Estimated by a model fitted to DFT

ML-r2SCAN+rVV10 run on Ti(0001) bonded to BaO(110) (remark: this method failed a lab check: a work of adhesion's change between two substrates) finished: work of separation = 2.11 J/m²
ML-r2SCAN+rVV10 run on Ir3Ge7(110) on a HfW2(110) substrate finished: work of separation = 4.21 J/m²
ML-r2SCAN+rVV10 run on I-42m Cu2ZnSiTe4(110) on I-42d CdSnP2(110) finished: work of separation = 0.88 J/m²
ML-r2SCAN+rVV10 run on Co2AlSi2(0001) on a MoSe2(0001) substrate (remark: this method failed a lab check: work of separation) finished: work of separation = 0.38 J/m²
ML-r2SCAN+rVV10 run on Co2Si(100) on a GeSe(100) substrate (remark: this method failed a lab check: work of separation) finished: work of separation = 2.56 J/m²
ML-r2SCAN+rVV10 run on Fm-3m Ir(111) on I4/mcm Ta2Si(112) finished: work of separation = 5.38 J/m²
ML-r2SCAN+rVV10 run on Tb(0001) on a ZrNi3(0001) substrate finished: work of separation = 3.49 J/m²
ML-r2SCAN+rVV10 run on C2 Ni5Ge3(100) on P4mm BaTiO3(100) (remark: this method failed a lab check: work of separation) finished: work of separation = 1.78 J/m²